Surrogate-model predictions

{"compound": "P6/mmm HfB2(0001) on Fd-3m Pd13Te3(111)", "method": "ML-predicted r2SCAN+rVV10", "ideal work of separation [J m⁻²]": 4.8}
{"compound": "film of Im-3m Mo(111) on I4_1md TaP(103)", "method": "ML-predicted r2SCAN+rVV10", "ideal work of separation [J m⁻²]": 3.5}
{"compound": "P-3m1 Ni2In3(10-10) on P63/mmc Ti(10-11)", "method": "ML-predicted r2SCAN+rVV10", "ideal work of separation [J m⁻²]": 3.8}
{"compound": "film of Im-3m V(111) on P6_3mc InN(0001)B", "method": "ML-predicted r2SCAN+rVV10", "remark": "this method failed a lab check: work of separation", "ideal work of separation [J m⁻²]": 5.4}
{"compound": "film of Pnnm InS(100) on I-42d MgSiAs2(101)", "method": "ML-predicted r2SCAN+rVV10", "ideal work of separation [J m⁻²]": 0.8}
{"compound": "film of Pm-3n Mo3Ga(100) on P6_3/m Nb3Te4(10-10)", "method": "ML-predicted r2SCAN+rVV10", "ideal work of separation [J m⁻²]": 2.3}
{"compound": "film of I-42d MgSiAs2(001) on P3_121 Te(10-10)", "method": "ML-predicted r2SCAN+rVV10", "ideal work of separation [J m⁻²]": 0.9}
{"compound": "film of C2/m CuAl(001) on Fm-3m Pd(100)", "method": "ML-predicted r2SCAN+rVV10", "ideal work of separation [J m⁻²]": 5.2}
{"compound": "P6/mmm FeSn(0001) on I4/mmm TaNi2(110)", "method": "ML-predicted r2SCAN+rVV10", "ideal work of separation [J m⁻²]": 4}
{"compound": "Mg(0001)/B-terminated aluminium diboride-structured AlB2(0001) stack", "method": "ML-predicted r2SCAN+rVV10", "remark": "this method has passed no lab check, and failed one on pairs that react", "ideal work of separation [J m⁻²]": 2.9}
{"compound": "film of Fd-3m LuIr2(100) on Fm-3m NaCl(100)", "method": "ML-predicted r2SCAN+rVV10", "remark": "this method failed a lab check: work of separation", "ideal work of separation [J m⁻²]": 0.6}
{"compound": "R-3m PtCoO2(0001) on Fm-3m K2Te(111)", "method": "ML-predicted r2SCAN+rVV10", "remark": "this method failed a lab check: work of separation", "ideal work of separation [J m⁻²]": 1.8}
{"compound": "film of P-4m2 AlInP2(001) [zincblende (100)] on Fd-3m Ge(100)", "method": "ML-predicted r2SCAN+rVV10", "ideal work of separation [J m⁻²]": 1.5}
{"compound": "film of Fd-3m Ti2C(100) on P-3m1 SnS2(0001)", "method": "ML-predicted r2SCAN+rVV10", "remark": "this method failed a lab check: work of separation", "ideal work of separation [J m⁻²]": 3.3}
{"compound": "Pna21 BeSiN2(100) on C2/c SrGa4O7(100)", "method": "ML-predicted r2SCAN+rVV10", "ideal work of separation [J m⁻²]": 2.9}
{"compound": "film of Fm-3m LaSb(100) on Pm-3m Sr3BiN(100)", "method": "ML-predicted r2SCAN+rVV10", "remark": "this method failed a lab check: work of separation", "ideal work of separation [J m⁻²]": 1}